Learned estimates of DFT results (not first-principles results)

LiInTeS (Cc) | ML-r²SCAN + spin-orbit coupling | r2SCAN band gap with spin-orbit coupling: 1.96 eV